Properties predicted by machine learning (not calculations).

We ran ML-hybrid DFT (HSE06) on Sn$_4$Au$_4$Th$_3$ (space group I$\bar{4}$2m, no. 121) and found that its predicted band-gap energy is 0.4 eV. When ZnBeSr$_2$K$_4$Sb$_4$ (space group Pmc2$_1$, no. 26) is calculated with ML-GW (G0W0 from r²SCAN), the predicted band-gap energy is 1.6 eV.